The (0001) surface of Al2TeSe2 (space group R-3m) (from the bulk band edges) was studied in ML-r2SCAN+rVV10, where its IP equals 5.71 eV.
The (010) surface of Mg3MnSe4 (space group P2/c) (from the bulk band edges) was studied in ML-r2SCAN meta-GGA, where its IP equals 5.02 eV.
a (20-1)-oriented VCa2O4F surface (space group C2/c) (from the bulk band edges) was studied in ML-HSE06 hybrid DFT, where its IP equals 7.51 eV.
Within ML-HSE06 hybrid DFT, a (31-2)-oriented Re2MnO8 surface (space group C2/m) (from the bulk band edges) is found to have an IP of 8.05 eV.
a (010)-oriented Mo3GdBaKO12 surface (space group Cc) (from the bulk band edges) was studied in ML-HSE06 hybrid DFT, where its IP equals 8.20 eV.
Within ML-r2SCAN meta-GGA, the (001) surface of ZnC2O4 (space group P21/c) (from the bulk band edges) is found to have an IP of 8.03 eV.
Within ML-r2SCAN+U, the (100) surface of SbV3O9 (space group C2/c) (from the bulk band edges) is found to have an IP of 7.55 eV.
Within ML-r2SCAN meta-GGA, a (100)-oriented Ag2Mg2As3Sb surface (space group C2) (from the bulk band edges) is found to have an IP of 4.79 eV.
Within ML-r2SCAN meta-GGA, a (103)-oriented Al2ZnCN4 surface (space group I-42m) (from the bulk band edges) is found to have an IP of 6.05 eV.
Within ML-r2SCAN meta-GGA, the (010) surface of CaSiO3 (space group C2/c) (from the bulk band edges) is found to have an IP of 6.97 eV.
Within ML-r2SCAN+rVV10, the (010) surface of Ba3GaSb3 (space group Pnma) (from the bulk band edges) is found to have an IP of 3.19 eV.
Within ML-HSE06 hybrid DFT, the (101) surface of Ba3La2O6 (space group I4/mmm) (from the bulk band edges) is found to have an IP of 4.38 eV.
Within ML-HSE06 hybrid DFT, the (11-20) surface of Ac6TeO12 (space group R-3) (from the bulk band edges) is found to have an IP of 4.54 eV.
a (10-1)-oriented SrSc3O13V3 surface (space group P21/m) (from the bulk band edges) was studied in ML-HSE06 hybrid DFT, where its IP equals 8.34 eV.
Within ML-HSE06 hybrid DFT, a (100)-oriented ZrGeTe4 surface (space group Cmc21) (from the bulk band edges) is found to have an IP of 4.88 eV.
Within ML-HSE06 hybrid DFT, the (001) surface of KAlBi (space group P21/c) (from the bulk band edges) is found to have an IP of 2.91 eV.
a (101)-oriented SnY3Li3F16 surface (space group P-4) (from the bulk band edges) was studied in ML-HSE06 hybrid DFT, where its IP equals 10.76 eV.
Within ML-HSE06 hybrid DFT, a (11-1)-oriented Ni4Pa2YGdO12 surface (space group P21/m) (from the bulk band edges) is found to have an IP of 6.59 eV.
a (011)-oriented Ba2GeO4 surface (space group P21/c) (from the bulk band edges) was studied in ML-r2SCAN meta-GGA, where its IP equals 5.30 eV.
a (021)-oriented Mg3LaSe2O3 surface (space group P-1) (from the bulk band edges) was studied in ML-HSE06 hybrid DFT, where its IP equals 5.38 eV.
Within ML-r2SCAN meta-GGA, a (11-20)-oriented Bi3SeO9B surface (space group P63) (from the bulk band edges) is found to have an IP of 6.29 eV.
a (110)-oriented In2Se2S surface (space group P-4b2) (from the bulk band edges) was studied in ML-r2SCAN meta-GGA, where its IP equals 6.21 eV.
a (100)-oriented Bi2RaAs2O9 surface (space group Cmc21) (from the bulk band edges) was studied in ML-HSE06 hybrid DFT, where its IP equals 8.19 eV.
a (100)-oriented WZrLu2O8 surface (space group Cmmm) (from the bulk band edges) was studied in ML-r2SCAN meta-GGA, where its IP equals 7.20 eV.